Approximate values from a learned model for possibly hypothetical materials (not first-principles results):

Calculations on non-crystalline (La2O3)0.408(SiO2)0.507(TiO2)0.085 with an ML model of a learned potential yield a mass density ρm of 4.96 g cm⁻³.
Calculations on amorphous La42Si29Al29 oxide with an ML model of a learned potential yield a mass density ρm of 4.39 g cm⁻³.
With an ML model of a learned potential, we obtain for non-crystalline Si25As34Se23S18 (at.%) a mass density ρm of 3.15 g cm⁻³.
With an ML model of a learned potential, we obtain for non-crystalline Al10Ge28Te14S48 (at.%) a mass density ρm of 3.43 g cm⁻³.
Calculations on non-crystalline Ge23Si29Se48 (at.%) with an ML model of a learned potential yield a mass density ρm of 3.72 g cm⁻³.
Calculations on non-crystalline Si0.54Ta0.46O1.54N0.46 with an ML model of a learned potential yield a mass density ρm of 4.81 g cm⁻³.
With an ML model of a learned potential, we obtain for non-crystalline (Al2O3)0.404(La2O3)0.351(SiO2)0.246 a mass density ρm of 4.41 g cm⁻³.
With an ML model of a learned potential, we obtain for non-crystalline Si4Sb15Te51Se30 (at.%) a mass density ρm of 5.33 g cm⁻³.
Calculations on non-crystalline Si31Te15Se54 (at.%) with an ML model of a learned potential yield a mass density ρm of 3.32 g cm⁻³.
Calculations on non-crystalline Ga41Ge5Te18Se36 (at.%) with an ML model of a learned potential yield a mass density ρm of 4.76 g cm⁻³.
With an ML model of a learned potential, we obtain for non-crystalline Ge52Te48 (at.%) a mass density ρm of 5.38 g cm⁻³.
With an ML model of a learned potential, we obtain for amorphous As63Sb3Se26S8 a mass density ρm of 4.29 g cm⁻³.